These calculated values have been blurred a little, so none is exact

crystal & symmetry & system & method & remark & result \\
\hline
tungstenite (WS$_{2}$) & P6$_{3}$/mmc & tungsten–sulfur divacancy (VW–VS) & approximate HSE & a lower state of v_S–v_W(-1) may be missing & (−1/−2) charge transition level above the VBM 0.87 eV \\
bixbyite In$_{2}$O$_{3}$ & - & O–Si defect pair (O$_{\mathrm{i}}$–Si$_{\mathrm{In}}$) & approximate HSE & - & binding energy of the complex (Fermi energy at the conduction band edge, isolated defects minus complex) 1.27 eV \\